Estimates, from a fitted model

For each compound: ML-estimated volume per atom [Å³]; ML-estimated energy of formation [eV/at.]; ML-estimated thermal conductivity [W/(m K)]
WCa$_{2}$O$_{3}$F$_{4}$: 13.18, -3.33, 1.99
Li$_{3}$Ta$_{0.25}$Sb$_{0.75}$B$_{0.059}$O$_{4.089}$: 9.38, -2.29, 2.42
C$_{7}$H$_{4}$Ta$_{2.85}$Nb$_{0.15}$OTl [No. 2]: 12.55, -0.28, 3.57
Zn0.87Cr2Co0.13O4: 10.36, -2.26, 7.5